LiTl2RhCl6 [P-3m1], (10-12) surface by ML-r2SCAN+rVV10 → surface formation energy 0.24 J/m²
NaTlSe2 [I-42d], (110) surface by ML-r2SCAN → surface formation energy 0.24 J/m²
K<sub>2</sub>Sn<sub>2</sub>O<sub>3</sub>(101) [Pmna, No. 53] by ML-r2SCAN+rVV10 → surface formation energy 0.44 J/m²
Y<sub>5</sub>InCoNiSn<sub>5</sub>(010) [Amm2, No. 38] by ML-PBEsol → surface formation energy 1.13 J/m²